Machine-learning estimates for materials that may not exist

ML-DFT-r2SCAN run on GaGe₃TeAu₃ (I4/mmm) finished: interband contribution to ε2 at 1.5 eV = 34.2
ML-DFT-r2SCAN run on Sc₃NiZn (Fmmm) finished: interband contribution to ε2 at 1.5 eV = 20.2
ML-DFT-r2SCAN run on EuZr₂TiCo₅Pt (Pm3̄) finished: interband contribution to ε2 at 1.5 eV = 25.8
ML-DFT-r2SCAN run on La₂Pt₂Mn₃ (C2/m) finished: interband contribution to ε2 at 1.5 eV = 25.3
ML-DFT-r2SCAN run on Ta₂Ir₃Si (P6₃/mmc) finished: interband contribution to ε2 at 1.5 eV = 27.0
ML-DFT-r2SCAN run on La5Co4As2Pd10 (Cmcm) finished: interband contribution to ε2 at 1.5 eV = 24.0
ML-DFT-r2SCAN run on ZrTi₁₁Al (C2/m) finished: interband contribution to ε2 at 1.5 eV = 31.4
ML-DFT-r2SCAN run on CaCu₅Ge₇ (Imm2) finished: interband contribution to ε2 at 1.5 eV = 38.2
ML-DFT-r2SCAN run on LaMg₆In₂ (P4/mmm) finished: interband contribution to ε2 at 1.5 eV = 38.6
ML-r2SCAN+rVV10 run on ThSc₃Sb₄ (P2₁) finished: interband contribution to ε2 at 1.5 eV = 14.4
ML-DFT-r2SCAN run on NbMnAl₂ (P4mm) finished: interband contribution to ε2 at 1.5 eV = 23.8
ML-DFT-r2SCAN run on CuAgRhAl (P4mm) finished: interband contribution to ε2 at 1.5 eV = 21.3
ML-DFT-r2SCAN run on Y₂Ta₃Cu₄ (P2₁/c) finished: interband contribution to ε2 at 1.5 eV = 29.6
ML-DFT-r2SCAN run on ScMgNi₂In₄ (Amm2) finished: interband contribution to ε2 at 1.5 eV = 24.1
ML-DFT-r2SCAN run on ordered Hf₄.₅Zr₁.₅Cu₃BW₄ (Amm2) finished: interband contribution to ε2 at 1.5 eV = 28.9
ML-DFT-r2SCAN run on Sr₃Zn₃₀Pd₆Rh₂ (Fmmm) finished: interband contribution to ε2 at 1.5 eV = 23.3
ML-DFT-r2SCAN run on VMn₄Ga₃ (P4/mmm) finished: interband contribution to ε2 at 1.5 eV = 24.2
ML-DFT-r2SCAN run on SmPd₂Ga₂ (I4/mmm) finished: interband contribution to ε2 at 1.5 eV = 13.3
ML-DFT-r2SCAN run on La₂Ni₂Au (P4/mbm) finished: interband contribution to ε2 at 1.5 eV = 25.6
ML-DFT-r2SCAN run on Ti₂As (P6̄2m) finished: interband contribution to ε2 at 1.5 eV = 37.1
ML-r2SCAN+rVV10 run on La₄As₂PTe (P2/m) finished: interband contribution to ε2 at 1.5 eV = 1.17
ML-r2SCAN+rVV10 run on Sr₂RhO (P4/mmm) finished: interband contribution to ε2 at 1.5 eV = 7.7
ML-DFT-r2SCAN run on LaY₈BiS₄ (P6₃/mmc) finished: interband contribution to ε2 at 1.5 eV = 17.3
ML-DFT-r2SCAN run on NaCu₃Sb₂ (C2/m) finished: interband contribution to ε2 at 1.5 eV = 11.7